Estimates from a network trained on simulations for real and hypothetical materials

ML-HSE06 hybrid DFT run on triclinic Ag2SnRuSe5 (space group P-1) finished: estimated band gap = 0.4 eV
ML-HSE06 hybrid DFT run on orthorhombic sodium tellurate (space group Fddd) finished: estimated band gap = 4.3 eV
ML-HSE06 hybrid DFT run on monoclinic copper(II) selenide (space group C2/m) finished: estimated band gap = 0.0 eV
ML-HSE06 hybrid DFT run on triclinic C16H12Ag2N8 (space group P-1) finished: estimated band gap = 3.5 eV
ML-HSE06 hybrid DFT run on C24H24N10O2Be (space group P-1) finished: estimated band gap = 3.9 eV
ML-GW (G0W0@r2SCAN) run on Cs2K4Zn2O5 (space group C2/m) finished: estimated band gap = 3.8 eV
ML-HSE06 hybrid DFT run on monoclinic Y6Hf2PSe6S2 (space group Cm) finished: estimated band gap = 0.0 eV
ML-HSE06 hybrid DFT run on monoclinic SbH6MnN10 (space group P2_1/c) finished: estimated band gap = 2.7 eV
ML-HSE06 hybrid DFT run on triclinic Na3Np2PuS6 (space group P-1) finished: estimated band gap = 1.5 eV
ML-HSE06 hybrid DFT run on Cs2S3 (space group Pnma) finished: estimated band gap = 2.6 eV
ML-HSE06 hybrid DFT run on monoclinic Rb12Tl8Au5I5Cl10 (space group P2/m) finished: estimated band gap = 2.0 eV
ML-HSE06 hybrid DFT run on orthorhombic SrMnWO6 (space group Pna2_1) finished: estimated band gap = 2.9 eV
ML-HSE06 hybrid DFT run on monoclinic EuHfFe2H6 (space group P2_1/c) finished: estimated band gap = 1.1 eV
ML-HSE06 hybrid DFT run on trigonal RbCaBiBr6 (space group P312) finished: estimated band gap = 4.5 eV
ML-HSE06 hybrid DFT run on trigonal La4InFe3N8 (space group P3_121) finished: estimated band gap = 2.2 eV
ML-HSE06 hybrid DFT run on orthorhombic Ag2HgFeSi4 (space group Pbam) finished: estimated band gap = 0.0 eV